Machine-learning estimates, not calculations

Compound	Method	Remark	Interfacial work of separation [J/m2]
P6/mmm NbB2(11-20) on P6/mmm LaCu2(10-11)	surrogate r2SCAN+rVV10	-	3.17
tetragonal Sn(101)/tetragonal LaOF(100) stack	surrogate r2SCAN+rVV10	this method failed a lab check: work of separation	0.66